crystal; symmetry; case; method; remark; result
tetragonal intermetallic Sc4Pt5Au; P4/mmm; -; ML-r2SCAN meta-GGA; -; permittivity at 633 nm (ε1) -3.3
tetragonal La6Bi2Se3S; P4; -; ML-r²SCAN+rVV10; -; elastic constant (C44) 42.9 GPa
TlScS2; P63/mmc; -; ML-r²SCAN with spin–orbit coupling; -; conduction spin splitting 0.0 meV
rhombohedral Hg2SnSe2I2; R-3m; H_i center; ML-r²SCAN+rVV10, against HSE06's band edges; -; defect's deepest level, from the nearer band edge 0.60 eV
monoclinic barium strontium cobalt fluoride BaSrCoF7; P2/c; -; ML-r²SCAN+U shifted to the HSE06 gap; -; birefringence at 589 nm 0.030
Li2AgGa8; P4/mmm; -; ML-r2SCAN meta-GGA; -; net magnetic moment 0.000 μB per atom
monoclinic Cs4K3NaGe4S8; C2/m; -; ML-PBEsol+U; -; elastic constant (C44) 9.9 GPa
monoclinic intermetallic MgTiCoPd; C2/m; -; ML-r2SCAN meta-GGA; -; net magnetic moment 0.001 μB per atom
TiO2(101) [I41/amd] with a monoclinic Pt6Si5(001) overlayer; -; -; ML-r²SCAN+rVV10 with HSE06 band edges; this method failed a lab check; hole barrier 3.48 eV
tetragonal intermetallic Sc4Au; I4/m; -; ML-r2SCAN meta-GGA; -; resistivity times mean free path along best axis 15.5 ×10⁻¹⁶ Ω m²
orthorhombic silver indium gallium oxide Ag8InGa7O16; Imm2; -; ML-r²SCAN shifted to the HSE06 gap; -; Abbe number 15.4
tetragonal CeCuNTe; P4/nmm; -; ML-r²SCAN shifted to the HSE06 gap; -; refractive index at 589 nm (across c) 3.67
hexagonal intermetallic Y6NiBi2; P-62m; -; ML-r2SCAN meta-GGA; -; spin polarisation of current 58 %
Sr11GaGeAsP6; P2/m; -; ML-r²SCAN+rVV10; -; predicted least direct gap slope with log volume 0.98 eV
orthorhombic BaLaAgTeS2; Cmcm; -; ML-r²SCAN+rVV10 shifted to the HSE06 gap; -; onset of direct absorption at 1 per μm 2.66 eV
tetragonal intermetallic CoSn18Hg3Ir17; I-42m; -; ML-r2SCAN meta-GGA; -; density 13.1 g/cm³
tetragonal intermetallic Nb2Ir2GaBi; I-42d; -; ML-r2SCAN meta-GGA; -; largest longitudinal g 17 mV m/N
cubic rubidium lead cadmium fluoride Rb2PbCdF6; Fm-3m; -; ML-r²SCAN with spin–orbit coupling; -; valence spin splitting 0.00 meV
orthorhombic tantalum erbium boride Ta2ErB2; Immm; -; ML-r2SCAN meta-GGA; -; interband ε2 (5 eV) 9.6
triclinic Na2Sr5(PO4)4; P-1; -; ML-r2SCAN meta-GGA; -; electron density of states mass 0.51 m_e
RbAuUSe2S; C2/m; -; ML-r²SCAN+rVV10; -; net magnetic moment 0.057 μB per atom
tetragonal yttrium gallium selenide Y5GaSe4; I4/m; -; ML-r2SCAN meta-GGA; -; interband ε2 (0.5 eV) 16.9
Li2Rh3Ga2; Pbam; -; ML-r2SCAN meta-GGA; -; elastic constant (C66) 75.2 GPa
LaHf4Ag5; P4/mmm; -; ML-r2SCAN meta-GGA; -; absorption of a small sphere in water (700 to 1350 nm) 6.26 μm²/μm³